Machine-learning estimates, not calculations

With ML-estimated HSE06, we obtain for Si occupying one Al site with As at a site normally held by N as its nearest neighbour in wurtzite AlN an energy released by the reaction As_N(+1) + Si_Al(+1) → As_N–Si_Al(+2) of -0.31 eV.
With ML-predicted HSE06, we obtain for a complex of a Sc atom occupying a Si site and Sn at a Si site in zircon-type ZrSiO4 a complex binding energy, Sc_Si(+1) + Sn_Si(0) → Sc_Si–Sn_Si(+1) of 0.15 eV.
With ML-HSE06, we obtain for a nearest-neighbor pair of substitutional Sc on the Ce sublattice and Cu on the Ce site in ceria (CeO2) in Fm-3m a pair binding energy at total charge -1 of 0.77 eV.
Calculations on Ta on Ga's site next to a vacancy of O in monoclinic Ga2O3 with ML-predicted HSE06 yield an energy lowering upon pairing, Ta_Ga(+2) + v_O(0) → Ta_Ga–v_O(+2) of -0.29 eV.
With ML-predicted HSE06, we obtain for Sn on Ge's site next to interstitial Ni in diamond-cubic Ge in Fd-3m an association energy for Sn_Ge(0) + Ni_i(0) → Sn_Ge–Ni_i(0) of -0.03 eV.
Calculations on a complex of a F_Si substitution and gallium at a silicon site in diamond cubic Si with ML-predicted HSE06 yield a neutral complex dissociation energy of 2.18 eV.
With estimated HSE06, we obtain for Hf on W's site next to interstitial Cr in tungstenite (WS2) in P63/mmc a binding energy (positive if they attract) (Hf_W(-2) + Cr_i(+2) → Hf_W–Cr_i(0)) of 2.2 eV.
With ML-estimated HSE06, we obtain for a Zr atom occupying a Zn site paired with interstitial Na in wurtzite ZnO in P63mc an energy released by the reaction Zr_Zn(+2) + Na_i(+1) + 2 e⁻ → Zr_Zn–Na_i(+1) of -0.65 eV.